A fitted model's guesses for materials that may not exist (not simulated directly).

crystal & space group & case & functional & result \\
\hline
gallium phosphide & P2/c, monoclinic & (100) facet & an ML model of the study of adsorption in HSE06+D4 (starting from r2SCAN+rVV10's structures) & HSE06+D4 adsorption energy of sulfur -0.02 eV \\
Ba$_3$In$_2$O$_5$F$_2$ & I4/mmm, tetragonal & (001) facet & an ML model of the study of adsorption in HSE06+D4 (starting from r2SCAN+rVV10's structures) & energy of adsorption of CO from the D4-corrected HSE06 hybrid functional -0.28 eV \\
Li$_4$NiMn$_3$(PO$_4$)$_4$ & Pm, monoclinic & (101) facet & ML-r2SCAN & *H$_2$O adsorption energy ΔE from r2SCAN -1.08 eV \\
Sm$_3$Cu$_2$Ge$_3$ & Cmcm, orthorhombic & (010) facet & an ML model of the study of adsorption in HSE06 (starting from r2SCAN's structures) & E$_{ads}$(O) from HSE06 -1.36 eV \\
Co$_3$Zn & P6$_3$/mmc, hexagonal & (0001) facet & an ML model of the study of adsorption in HSE06 (starting from r2SCAN's structures) & E$_{ads}$(O) from HSE06 -0.07 eV \\
calcium sulfide & Fm$\bar{3}$m, cubic & (100) facet & ML-RPBE & H adsorption energy (RPBE) 1.91 eV \\
Nb$_2$MoBN$_2$ & Cmcm, orthorhombic & (010) facet & ML-RPBE & O adsorption energy (RPBE) -0.27 eV \\
CaTa$_{11}$N$_{12}$ & R32, rhombohedral & (10$\bar{1}$4) facet & an ML model of the study of adsorption in HSE06+D4 (starting from r2SCAN's structures) & HSE06+D4 adsorption energy of oxygen -2.19 eV \\
HfNb$_3$S$_6$ & P6$_3$22, hexagonal & (0001) facet & an ML model of the study of adsorption in HSE06 (starting from r2SCAN's structures) & ΔE$_{ads}$(OH) at the HSE06 level -2.12 eV \\
Co2Fe4TeSe5 & Cc & (110) surface & ML-RPBE & E$_{ads}$ of HCOO (RPBE) -0.50 eV \\
Nb$_6$CuPdC$_6$ & R3m, rhombohedral & (11$\bar{2}$0) facet & ML-RPBE & O adsorption energy (RPBE) -1.34 eV \\
Sc$_6$NiGe$_2$ & P$\bar{6}$2m, hexagonal & (10$\bar{1}$0) facet & an ML model of the study of adsorption in HSE06+D4 (starting from r2SCAN's structures) & HSE06+D4 adsorption energy of nitrogen -3.41 eV \\
Ca2Pd3Ga5 & Ibam & (011) surface & ML-RPBE & H adsorption energy (RPBE) -0.08 eV \\
RhGa5(BO3)6 & P-1 & (122) surface & ML-RPBE & N adsorption energy (RPBE) 1.47 eV \\
Mn$_2$CuBe$_7$ & C2/m, monoclinic & (201) facet & ML-r2SCAN & *NH$_3$ adsorption energy ΔE from r2SCAN -1.24 eV \\
TiMoC$_2$ & P6$_3$/mmc, hexagonal & (11$\bar{2}$0) facet & ML-RPBE & H adsorption energy (RPBE) -0.74 eV \\
CoOsAs$_2$ & P2$_1$, monoclinic & (100) facet & an ML model of the study of adsorption in HSE06 (starting from r2SCAN's structures) & E$_{ads}$(Cl) from HSE06 -0.68 eV \\
Lu$_2$Ta$_3$N$_4$ & P6$_3$/mmc, hexagonal & (11$\bar{2}$4) facet & ML-RPBE & H adsorption energy (RPBE) -1.14 eV \\
ScPdGa$_2$ & Pnma, orthorhombic & (010) facet & ML-r2SCAN & H adsorption energy (r2SCAN) -0.46 eV \\
ReBr3 & R-3m & (0001) surface & an ML model of the study of adsorption in HSE06 (starting from r2SCAN+rVV10's structures) & ΔE$_{ads}$(CO) at the HSE06 level -0.06 eV \\
Ga2SbP & I-42d & (110) surface & an ML model of the study of adsorption in HSE06 (starting from r2SCAN+rVV10's structures) & E$_{ads}$(O) from HSE06 0.71 eV \\
magnesium germanium nitride & Pna2$_1$, orthorhombic & (100) facet & an ML model of the study of adsorption in HSE06+D4 (starting from r2SCAN's structures) & energy of adsorption of CO from the D4-corrected HSE06 hybrid functional -1.14 eV \\
CaSc2Se4 & R-3m & (0001) surface & an ML model of the study of adsorption in HSE06+D4 (starting from r2SCAN+rVV10's structures) & energy of adsorption of CO from the D4-corrected HSE06 hybrid functional -0.20 eV \\
La3N2 & P-3m1 & (01-12) surface & ML-r2SCAN & H adsorption energy (r2SCAN) -0.96 eV \\
AgSb$_2$O$_6$ & Imma, orthorhombic & (121) facet & ML-RPBE & H adsorption energy (RPBE) -2.16 eV \\
In$_3$S$_2$ & P$\bar{3}$m1, trigonal & (0001) facet & ML-BEEF-vdW, on RPBE's structures & BEEF-vdW adsorption energy of COOH 0.13 eV \\
VAl$_2$ & C2/m, monoclinic & (001) facet & an ML model of the study of adsorption in HSE06+D4 (starting from r2SCAN's structures) & HSE06+D4 adsorption energy of fluorine -1.34 eV \\
Dy$_3$Ga$_8$Ag$_3$Pd & I2$_1$2$_1$2$_1$, orthorhombic & (001) facet & ML-r2SCAN & *OOH adsorption energy ΔE from r2SCAN 2.06 eV \\
Ta$_2$BeSi & P2$_1$/m, monoclinic & (100) facet & ML-RPBE & N adsorption energy (RPBE) -1.56 eV \\
Ti$_6$PdZn & Pm$\bar{3}$, cubic & (211) facet & ML-r2SCAN & O adsorption energy (r2SCAN) -3.75 eV \\
CaSiNi$_5$Sb & P4/mmm, tetragonal & (112) facet & an ML model of the study of adsorption in HSE06 (starting from r2SCAN's structures) & E$_{ads}$(O) from HSE06 -0.51 eV \\
WRu$_2$Ni & Fm$\bar{3}$m, cubic & (110) facet & ML-r2SCAN & H adsorption energy (r2SCAN) -0.82 eV \\